# Learned estimates of DFT results for real and hypothetical materials (not calculations)

bilayer AgTe | ML-r2SCAN+rVV10 (remark: this method failed a lab check) | work of separation 0.37 J/m²